A fitted model's guesses for real and hypothetical materials (not simulated directly).

formula  space group  system  method  remark  result
DyCeO$_{3}$  #167  -  ML-r²SCAN  without LO-TO splitting  ω$_{max}$(Γ) 605 cm⁻¹
Ag$_{2}$ThP$_{2}$  #38  $\mathrm{P_{Th}}$ defect  ML-HSE06  further charges may be stable  (-/0) acceptor level above the valence band 0.26 eV